Approximate values from a learned model for materials that may not exist (not first-principles results):

Compound  Symmetry  Method  Interband ε2 (2 eV)
monoclinic Ir3MnSn2Sr2Zn6  Pm  ML-r2SCAN  18.1
monoclinic Bi2Rh  C2/m  ML-r2SCAN+rVV10  23.7
Hf3Ta3Te  Fd-3m  ML-r2SCAN  21.5
rhombohedral Ni8Rh2Sc4SnTa  R-3m  ML-r2SCAN  20.9
tetragonal Hf2NaSb3  P-4m2  ML-r2SCAN  11.3
rhombohedral Ag2Au4InY  R-3m  ML-r2SCAN  16.9
tetragonal CuTe3Ti4  P4/mmm  ML-r2SCAN  12.4
hexagonal NdPtSn  P63mc  ML-r2SCAN  15.3
hexagonal Cu3GeIn7La3Rh4  P63/mmc  ML-r2SCAN  18.0
ZrRhGe2  I4/mmm  ML-r2SCAN  24.3
orthorhombic Cu4GaSc  Cmcm  ML-r2SCAN  12.7
orthorhombic Ca2Ge3Pt5  Ibam  ML-r2SCAN  14.4
tetragonal Co2Hf10Rh2Ru7  P4/mmm  ML-r2SCAN  18.0
monoclinic PdRhSr3  P21/m  ML-r2SCAN  12.7
rhombohedral Fe2NiY4  R-3m  ML-r2SCAN  16.9
orthorhombic GeLa2Te  Pmmn  ML-r2SCAN+rVV10  8.3